a-GeSiAsTeS (atomic ratio Ge:Si:As:Te:S = 7:15:45:4:29)
functional: ML-r²SCAN+D3
remark: a learned potential made the glass
E_form: -0.2 eV per atom

amorphous Se73Ta27 oxide
functional: ML-r²SCAN
remark: a learned potential made the glass
E_form: -1.9 eV per atom

amorphous Al70Sc16Si14 oxide
functional: ML-r²SCAN
remark: a learned potential made the glass
E_form: -3.2 eV per atom

a-Si–La–Ti–O (17 at.% Si, 16.6 at.% La, 2.5 at.% Ti and 63.9 at.% O)
functional: ML-r²SCAN
remark: a learned potential made the glass
E_form: -3.4 eV per atom

amorphous Ti57Al24Si19 oxide
functional: ML-r²SCAN
remark: a learned potential made the glass
E_form: -3.0 eV per atom

amorphous As57Se34S9
functional: ML-r²SCAN+D3
remark: a learned potential made the glass
E_form: 0.0 eV per atom

amorphous Si72La28 oxynitride with 38% N
functional: ML-r²SCAN
remark: a learned potential made the glass
E_form: -2.4 eV per atom

a-La–Si–Mg–O (27 at.% La, 9.3 at.% Si, 2.3 at.% Mg and 61.4 at.% O)
functional: ML-r²SCAN
remark: a learned potential made the glass
E_form: -3.5 eV per atom

a-Y–Al–Si–O (28.5 at.% Y, 5.5 at.% Al, 5.1 at.% Si and 61 at.% O)
functional: ML-r²SCAN
remark: a learned potential made the glass
E_form: -3.5 eV per atom

a-Si–Y–Ti–O (20.5 at.% Si, 12.4 at.% Y, 2.5 at.% Ti and 64.6 at.% O)
functional: ML-r²SCAN
remark: a learned potential made the glass
E_form: -3.2 eV per atom

amorphous Te71Ta29 oxynitride with 37% N
functional: ML-r²SCAN
remark: a learned potential made the glass
E_form: -1.4 eV per atom

amorphous Si23Ga11Te50Se16
functional: ML-r²SCAN+D3
remark: a learned potential made the glass
E_form: -0.1 eV per atom

a-GaTeSeS (atomic ratio Ga:Te:Se:S = 20:42:26:12)
functional: ML-r²SCAN+D3
remark: a learned potential made the glass
E_form: -0.2 eV per atom

a-Ti–Y–Sn–O (19.6 at.% Ti, 9.8 at.% Y, 5.6 at.% Sn and 65 at.% O)
functional: ML-r²SCAN
remark: a learned potential made the glass
E_form: -2.9 eV per atom

amorphous Sb78Al22 oxide
functional: ML-r²SCAN
remark: a learned potential made the glass
E_form: -2.0 eV per atom

a-Si–Mg–Al–O (24.6 at.% Si, 8.5 at.% Mg, 3.7 at.% Al and 63.2 at.% O)
functional: ML-r²SCAN
remark: a learned potential made the glass
E_form: -2.9 eV per atom

a-AsSbTeSe (atomic ratio As:Sb:Te:Se = 12:18:21:49)
functional: ML-r²SCAN+D3
remark: a learned potential made the glass
E_form: 0.0 eV per atom

a-Si–Y–Al–O–N (25.2 at.% Si, 7.8 at.% Y, 5.8 at.% Al, 42.3 at.% O and 19 at.% N)
functional: ML-r²SCAN
remark: a learned potential made the glass
E_form: -2.5 eV per atom

a-AsTeSe (atomic ratio As:Te:Se = 13:37:50)
functional: ML-r²SCAN+D3
remark: a learned potential made the glass
E_form: 0.1 eV per atom

amorphous Ge75Ta25 oxynitride with 23% N
functional: ML-r²SCAN
remark: a learned potential made the glass
E_form: -1.9 eV per atom

a-Sr–Mg–Al–Si–O (16.2 at.% Sr, 10.5 at.% Mg, 9.6 at.% Al, 7.5 at.% Si and 56.1 at.% O)
functional: ML-r²SCAN
remark: a learned potential made the glass
E_form: -3.1 eV per atom

a-Al–Si–O–N (21.7 at.% Al, 17.1 at.% Si, 50.2 at.% O and 11 at.% N)
functional: ML-r²SCAN
remark: a learned potential made the glass
E_form: -2.6 eV per atom

a-Si–Ti–O–N (29.1 at.% Si, 8.2 at.% Ti, 38.9 at.% O and 23.8 at.% N)
functional: ML-r²SCAN
remark: a learned potential made the glass
E_form: -2.1 eV per atom

amorphous Mg60As40 oxynitride with 9% N
functional: ML-r²SCAN
remark: a learned potential made the glass
E_form: -2.4 eV per atom